# Values estimated by a neural network for real and hypothetical materials

At the ML-r2SCAN level, a-Al0.67H0.22N0.11 (mass density 2.464 g cm⁻³) (remark: a learned potential made the glass) shows a static dielectric constant of 15.1.
At the ML-r2SCAN level, a-Ta0.52Mg0.48O1.78 (remark: a learned potential made the glass) shows a static dielectric constant of 15.4.
According to ML-r2SCAN, a-Ta0.61Al0.24Ti0.15O2.19 (remark: a learned potential made the glass) has a static dielectric constant of 16.1.
According to ML-r2SCAN, amorphous Ti68Fe19Bi13 oxide (remark: a learned potential made the glass) has a static dielectric constant of 29.0.
According to ML-r2SCAN, amorphous silicon boron scandium oxynitride (Si0.53B0.39Sc0.08O1.489N0.184) (remark: a learned potential made the glass) has a static dielectric constant of 4.70.
At the ML-r2SCAN level, a-Ta0.57N0.24H0.15C0.04 (mass density 1.886 g cm⁻³) (remark: a learned potential made the glass) shows a static dielectric constant of 16.7.
According to ML-r2SCAN, amorphous Al54La27Zr15Si4 oxide (remark: a learned potential made the glass) has a static dielectric constant of 15.1.
According to ML-r2SCAN, amorphous germanium potassium oxynitride (Ge0.85K0.15O1.226N0.366) (remark: a learned potential made the glass) has a static dielectric constant of 8.2.
At the ML-r2SCAN level, a-Zn0.63In0.17Si0.14Mg0.06O1.23 (remark: a learned potential made the glass) shows a static dielectric constant of 11.8.
According to ML-r2SCAN, a-In0.62W0.27Ge0.11O1.96 (remark: a learned potential made the glass) has a static dielectric constant of 14.4.
At the ML-r2SCAN level, amorphous Co38Al38Hf24 oxynitride with 46% N (remark: a learned potential made the glass) shows a static dielectric constant of 15.8.
At the ML-r2SCAN level, a-Ca0.35In0.34Zr0.24Si0.07O1.48 (remark: a learned potential made the glass) shows a static dielectric constant of 15.9.